compound	symmetry	system	method	remark	result
non-crystalline NaSbTeS (atomic ratio Na:Sb:Te:S = 6:16:24:54)	-	-	ML-r2SCAN with HSE06's shift	a learned potential made the glass; this method failed a lab check	predicted Tauc gap 1.08 eV
cubic YMg(111)/cubic Li3Sb(100) contact, lattice match 4	-	-	ML-r2SCAN+rVV10 with HSE06 band edges	this method failed a lab check	electron Schottky barrier 0.34 eV
cotunnite-type MgH2	-	scandium on the magnesium site (Sc_Mg)	ML-r2SCAN with HSE06 band edges	further charges may be stable	(0/-1) CTL above the VBM 4.27 eV
ZnGe2O5	P-1	germanium self-interstitial (Ge_i), in the growth limit that most favours this defect	ML-r2SCAN with HSE06 band edges	further charges may be stable	E_form (EF at midgap) 1.59 eV
CaSr5O6	C2/m	-	ML-r2SCAN	-	me* 0.53 m_e
Mo4Rh5Ca2	Fmmm	-	ML-r2SCAN	-	bulk resistivity at room temperature 65 uOhm cm
HoCaNaH6	P-6	-	ML-r2SCAN	4f levels left out	predicted band gap Eg 3.56 eV
non-crystalline GeSiTe (atomic ratio Ge:Si:Te = 14:8:78)	-	-	ML-r2SCAN with HSE06's shift	a learned potential made the glass; this method failed a lab check	predicted Tauc gap 0.67 eV
Al2BaTeO6(110) slab	C2/c	-	ML-r2SCAN	-	surface energy σ 0.77 J/m2
ML BiOI in contact with HfN(100)	-	-	ML-r2SCAN+rVV10	-	unrelaxed interfacial cleavage energy 0.96 J/m2
Ac2ScAlO6	R-3	Al migration by the vacancy mechanism, charge: 2, path: the easiest	ML-HSE06 on a learned potential's paths	-	migration energy 3.20 eV
a-MoBiCo (atomic ratio Mo:Bi:Co = 51:40:9)	-	-	ML-r2SCAN	a learned potential made the glass; the modulus is about 15% above a fully relaxed glass's	modulus of elasticity 59 GPa
monolayer WS2 on Ta(111)	-	-	ML-r2SCAN+rVV10	-	unrelaxed interfacial cleavage energy 1.60 J/m2
CuCo2SnO5	P-1	-	ML-r2SCAN+U, with HSE06's ε∞	-	static εr 10.7
C10H8I4O6Pb	C2/c	N on O's site	ML-HSE06	further charges may be stable	(0/-1) CTL above the VBM 1.25 eV
K2GeO2S	Cmcm	-	ML-GW (G₀W₀@r2SCAN)	-	predicted band gap Eg 5.40 eV